According to ML-r²SCAN+rVV10 with HSE06 band edges, yttrium substituting for cerium (Y_Ce) in rhombohedral barium cerium scandium sulfide (Ba3CeScS6) in R-3c (remark: further charges may be stable) has a (+/0) charge transition level above the VBM of 1.3 eV.